Surrogate-model predictions

CuPd(110) on SrHfO3(001) by ML-predicted r2SCAN+rVV10 (remark: this method failed a lab check: a work of adhesion's change between two substrates) → ideal work of separation (W_sep) 1.31 J/m²
P63/mmc Nb2GaC(0001) on R-3m RbHoSe2(0001) by ML-predicted r2SCAN+rVV10 (remark: this method failed a lab check: work of separation) → separation work 0.41 J/m²
LaOCl(001) [P4/nmm] covered by PrBr3(10-11) [P6_3/m] by ML-predicted r2SCAN+rVV10 → separation work 0.35 J/m²
LaAlO3(110) [Pm-3m] covered by HoHg(110) [Pm-3m] by ML-predicted r2SCAN+rVV10 (remark: this method failed a lab check: work of separation) → separation work 2.12 J/m²